Surrogate-model predictions

Q: What does ML-HSE06 give for the nearest-neighbour pair of the Ni_i defect and the O interstitial in silicon?
A: The binding energy (positive if they attract) (Fermi level at the conduction band's bottom) is 0.36 eV.

Task: estimate the estimated HSE06 result for a complex of a Ti atom occupying a Hf site and substitutional W on the Hf sublattice in HfZrO4 [Pc] (an ordered alloy).
Answer: binding energy (positive if they attract) (Ti_Hf(+1) + W_Hf(+2) → Ti_Hf–W_Hf(+3)) 0.05 eV